Surrogate-model predictions

Formula & Functional & Remark & Work of separation [J/m²] \\
\hline
AgMg(110) on V-ended SrVO3(001) (cubic perovskite structure) & surrogate r2SCAN+rVV10 & this method has passed no lab check, and failed one on pairs that react & 1.34 \\
Ir3Si(001)/TbZn(100) interface & surrogate r2SCAN+rVV10 & - & 5.03 \\